Estimated by a model fitted to DFT

Compound & Symmetry & System & Method & Binding energy evaluated at the conduction band's bottom [eV] \\
\hline
HfO2 & Pca21 & nearest-neighbor pair of Sr on the Hf site and substitutional Sn on the Hf sublattice & estimated HSE06 & -0.34 \\